Estimated by a model fitted to DFT

{"compound": "Fm-3m ThP(100)/Pm-3m ThRh3(111) stack", "method": "ML-estimated r2SCAN+rVV10", "work of separation W_sep [J m⁻²]": 2.86}
{"compound": "I4_1md NbP(103)/R-3m GeSb2Te4(0001) stack", "method": "ML-estimated r2SCAN+rVV10", "remark": "this method failed a lab check: work of separation", "work of separation W_sep [J m⁻²]": 0.6}
{"compound": "P4/nmm SnO(001)/P4/nmm CaHCl(001) stack", "method": "ML-estimated r2SCAN+rVV10", "work of separation W_sep [J m⁻²]": 0.35}
{"compound": "P6_3/mmc AlTi4N3(0001)/Pm-3m YMg(111) stack", "method": "ML-estimated r2SCAN+rVV10", "work of separation W_sep [J m⁻²]": 2.51}
{"compound": "P3_221 SiO2(10-11)/I4/mmm Li2CN2(101) stack", "method": "ML-estimated r2SCAN+rVV10", "work of separation W_sep [J m⁻²]": 2.04}
{"compound": "Pnma PdSi(111)/Fm-3m Au(111) stack", "method": "ML-estimated r2SCAN+rVV10", "work of separation W_sep [J m⁻²]": 2.32}
{"compound": "Fm-3m ZrN(100)/P4/mbm YB4(001) stack", "method": "ML-estimated r2SCAN+rVV10", "work of separation W_sep [J m⁻²]": 3.03}
{"compound": "Fd-3m ScNi2(111)/P6_3/mmc Tc(10-11) stack", "method": "ML-estimated r2SCAN+rVV10", "work of separation W_sep [J m⁻²]": 4.76}
{"compound": "P4/nmm InBi(001)/Pm-3m MgAu(100) stack", "method": "ML-estimated r2SCAN+rVV10", "work of separation W_sep [J m⁻²]": 1.02}
{"compound": "Pm-3m RuAl(100) on Fm-3m CaTe(100)", "method": "ML-estimated r2SCAN+rVV10", "remark": "this method failed a lab check: work of separation", "work of separation W_sep [J m⁻²]": 2}
{"compound": "Ag(001)/orthorhombic perovskite-structured LaInO3(010) interface", "method": "ML-estimated r2SCAN+rVV10", "remark": "this method failed a lab check: a work of adhesion's change between two substrates", "work of separation W_sep [J m⁻²]": 1.62}
{"compound": "R-3m AgScO2(0001) on I4/mmm CaO2(001)", "method": "ML-estimated r2SCAN+rVV10", "work of separation W_sep [J m⁻²]": 0.94}
{"compound": "Fm-3m ZrN(100)/Pm-3m LuPd(110) stack", "method": "ML-estimated r2SCAN+rVV10", "work of separation W_sep [J m⁻²]": 2.38}
{"compound": "Pnma BiF3(010) on P63mc BeO(10-10)", "method": "ML-estimated r2SCAN+rVV10", "work of separation W_sep [J m⁻²]": 0.77}
{"compound": "Pm-3m Pd3Sn(100)/Fd-3m Ti2C(100) stack", "method": "ML-estimated r2SCAN+rVV10", "work of separation W_sep [J m⁻²]": 3.67}
{"compound": "Fm-3m ThN(111)/R-3m Sb(0001) stack", "method": "ML-estimated r2SCAN+rVV10", "work of separation W_sep [J m⁻²]": 1.59}
{"compound": "Fd-3m LaNi2(111)/P6_3/mmc BN(0001) stack", "method": "ML-estimated r2SCAN+rVV10", "remark": "this method failed a lab check: work of separation", "work of separation W_sep [J m⁻²]": 0.7}
{"compound": "I222 Ag2BaSnS4(100)/P-3m1 La2O3(0001) stack", "method": "ML-estimated r2SCAN+rVV10", "work of separation W_sep [J m⁻²]": 0.67}
{"compound": "P-3m1 PtSe2(0001) on P63/mcm Sc5Si3(10-10)", "method": "ML-estimated r2SCAN+rVV10", "work of separation W_sep [J m⁻²]": 1.97}
{"compound": "R-3m PdCoO2(0001)/P6_3mc MoN(10-11) stack", "method": "ML-estimated r2SCAN+rVV10", "work of separation W_sep [J m⁻²]": 4.49}
{"compound": "I4/mcm Fe2B(001)/Pna2_1 CdP2(010) stack", "method": "ML-estimated r2SCAN+rVV10", "remark": "this method failed a lab check: work of separation", "work of separation W_sep [J m⁻²]": 2.56}
{"compound": "Fm-3m Rh2P(110) on R-3m AgInO2(01-12)", "method": "ML-estimated r2SCAN+rVV10", "remark": "this method failed a lab check: work of separation", "work of separation W_sep [J m⁻²]": 1.26}
{"compound": "Cu3Au(111)/FeSi-structured RhSi(110) interface", "method": "ML-estimated r2SCAN+rVV10", "remark": "this method has passed no lab check, and failed one on pairs that react", "work of separation W_sep [J m⁻²]": 2.79}
{"compound": "Fd-3m Bi2Ru2O7(100)/P6/mmm SrAg5(11-21) stack", "method": "ML-estimated r2SCAN+rVV10", "work of separation W_sep [J m⁻²]": 1.94}